ML-r2SCAN+rVV10 predicts that R-3m AgScO2(0001) on F-43m BAs(110) (remark: this method failed a lab check) has a W_sep of 1.23 J/m^2. ML-r2SCAN+rVV10 gives the TiC(100)/single-layer HfSe2 junction an unrelaxed work of separation W_sep of 0.48 J/m^2. ML-r2SCAN+D3 gives a-Ga0.12Ge0.13Te0.75 (remark: a learned potential made the glass) a form. energy of -0.03 eV/atom. ML-r2SCAN+rVV10 with HSE06 band edges gives the I4_1md NbAs(101)/I4/mmm Ca4Bi2O(001) interface (remark: this method failed a lab check) an n-SBH of 0.69 eV. ML-r2SCAN meta-GGA predicts that LaSc6Pt2 (R-3m) has an incompressibility of 67 GPa. ML-r2SCAN meta-GGA gives a-ZrO2 covered by largely disordered BeMo (remark: a learned potential made the glass) an unrelaxed work of separation of 3.09 J/m^2. ML-HSE06 hybrid DFT gives NbS4I (#15) a predicted electronic band gap of 0.52 eV. ML-r2SCAN+rVV10 with HSE06 band edges gives F-43m SiC(110) on Ia-3 In2O3(100) a valence band offset E_v(SiC) − E_v(In2O3) of 1.59 eV. ML-RPBE gives the (10-14) surface of YPaC2 (#166) a nitrogen adsorption energy calculated with the RPBE functional of -1.04 eV. ML-r2SCAN+rVV10 with HSE06 band edges predicts that Cmce BaSiN2(010) on a Pbam PbZrO3(100) substrate, coincidence cell 2 has a valence band offset E_v(BaSiN2) − E_v(PbZrO3) of 1.21 eV. ML-r2SCAN with HSE06 band edges predicts that an interstitial hydrogen atom in CsZn2(BO3)I2 (#155) (at the defect's most favorable μ limit) (remark: further charges may be stable) has a defect formation energy with E_F halfway between the VBM and CBM of 1.75 eV. ML-r2SCAN+rVV10 predicts that La2ScIn3Ag6Se12 (I-4) has an E_form of -0.90 eV/atom. ML-r2SCAN meta-GGA predicts that YZn3Ga2 (Immm) (remark: without LO-TO splitting) has a maximum zone-center phonon frequency (no LO-TO splitting) of 239 1/cm. ML-r2SCAN meta-GGA predicts that Y3Mg3CuFeAl (#174) has a plasma frequency of 2.62 eV. ML-r2SCAN+rVV10 predicts that amorphous Nb71Hf29 oxynitride with 19% N (remark: a learned potential made the glass) has an energy of formation from the elements of -2.77 eV/atom. ML-r2SCAN meta-GGA predicts that BeZn2P6 (#33) has a hole effective mass m_p* of 0.58 m_0. ML-r2SCAN+rVV10 gives Fm-3m NaBr(100) on Pnnm PtGe2(101) (remark: this method failed a lab check) a W_sep of 0.40 J/m^2. ML-r2SCAN+rVV10 predicts that the Cmcm Sr2Ta2O7(010)/I23 Bi12SiO20(110) interface, coincidence cell 2 (remark: this method failed a lab check) has a W_sep of 0.70 J/m^2. ML-HSE06 hybrid DFT gives niobium replacing lithium in CsLiSnAs2 (#12) (remark: further charges may be stable) an acceptor ionization energy (0/−1) of 0.94 eV. ML-r2SCAN+rVV10 predicts that the Ni(001)/AlN(11−20) interface (remark: this method failed a lab check) has a W_sep of 2.53 J/m^2. an ML model of a dielectric-dependent hybrid + SOC predicts that the LaAl0.25Y0.75O3–K0.5Ag0.5SbO3 heterointerface on Ca0.5Pb0.5HfO3(001) (remark: this method failed a lab check) has a conduction band offset E_c(K0.5Ag0.5SbO3) − E_c(LaAl0.25Y0.75O3) of -4.04 eV. ML-HSE06 hybrid DFT gives Ag2CuO4 (#9) a high-frequency relative permittivity of 10.0. ML-r2SCAN meta-GGA gives NbIr2Rh (#123) a plasma frequency of 5.91 eV. ML-r2SCAN, quasi-harmonic to first order predicts that Mg6Zn5Al (#65) has a r²SCAN orientation-averaged coefficient of linear thermal expansion at room temperature of 22.6 ppm/K. ML-r2SCAN meta-GGA predicts that amorphous silicon strontium titanium oxide (Sr/(Si+Sr+Ti) = 0.14, Ti/(Si+Sr+Ti) = 0.02) (remark: a learned potential made the glass) has a form. energy of -2.98 eV/atom. ML-r2SCAN+rVV10 gives P63/mmc C(0001) on P4mm BaTiO3(100), fit 2 (remark: this method failed a lab check) a W_sep of 0.43 J/m^2. ML-HSE06 + SOC gives the Ge–Al0.125Ga0.875As0.75Sb0.25 heterointerface on GaAs(110) (remark: this method failed a lab check) a valence band offset E_v(Ge) − E_v(Al0.125Ga0.875As0.75Sb0.25) of 0.27 eV. ML-r2SCAN meta-GGA gives Ta2FeP2 (R-3m) a predicted electronic band gap of 0.00 eV. ML-r2SCAN+rVV10 predicts that C9H6N3O7Tb (#2) has a hole effective mass m_p* of 10.3 m_0. an ML model of a dielectric-dependent hybrid + SOC gives the Ba0.5Pb0.5TiO3–LaAl0.25Sc0.75O3 heterointerface on AgTaO3(001) (remark: this method failed a lab check) a conduction band offset E_c(LaAl0.25Sc0.75O3) − E_c(Ba0.5Pb0.5TiO3) of 2.91 eV. ML-r2SCAN+rVV10 gives Rb4Hf4SnO12 (#164) a predicted electronic band gap of 4.04 eV. ML-r2SCAN+rVV10 gives a-SiTaBOxNy (Si:Ta:B = 60:25:15, O:N = 40:60) (remark: a learned potential made the glass) an E-modulus of 146 GPa.